Estimates, from a fitted model

Summary
BaCu1.39In0.61P2 (space group I4/mmm)
ML-estimated longitudinal sound speed: 4.89 mm/μs
Table 1. Selected properties of Ni0.99W0.01. ML-estimated C44: 133 gigapascals